Rough figures, taken from calculations and perturbed at random

approximate HSE06 gives the vacancy-Be pair (V_Ga–Be_Ga) in wurtzite GaN in P6₃mc (remark: Be_Ga–v_Ga can rearrange into a lower defect) a pair binding energy (positive if bound) for Be_Ga⁻ + V_Ga⁻ → (Be_Ga-V_Ga)²⁻ of 0.45 eV.
approximate HSE06 predicts that the N-C pair (N_O–C_O) in hafnium zirconium oxide HfZrO₄ in Pc (an ordered alloy) (remark: a level of C_O–N_O may be missing) has a (-/3-) thermodynamic transition level below the conduction band edge of 1.68 eV.